{"formula": "SrFe3", "sg": "I4/mmm, #139", "xc": "ML-r2SCAN", "lowest bulk plasmon energy [eV]": 8.8}
{"formula": "NiAl3Ge3", "sg": "R3m, #160", "xc": "ML-r2SCAN", "lowest bulk plasmon energy [eV]": 16.8}
{"formula": "HfCu2Zn", "sg": "I23, #197", "xc": "ML-r2SCAN", "lowest bulk plasmon energy [eV]": 14.5}
{"formula": "LaGeN", "sg": "C2/m, #12", "xc": "ML-r2SCAN", "lowest bulk plasmon energy [eV]": 13.2}
{"formula": "UO4Nb8", "sg": "Cm, #8", "xc": "ML-r2SCAN", "lowest bulk plasmon energy [eV]": 15.8}
{"formula": "AuZn13", "sg": "Fm-3c, #226", "xc": "ML-r2SCAN", "lowest bulk plasmon energy [eV]": 12.3}
{"formula": "Sr3Sc2Mg9", "sg": "Immm, #71", "xc": "ML-r2SCAN", "lowest bulk plasmon energy [eV]": 10.1}
{"formula": "YNiGe", "sg": "P4/nmm, #129", "xc": "ML-r2SCAN", "lowest bulk plasmon energy [eV]": 15.5}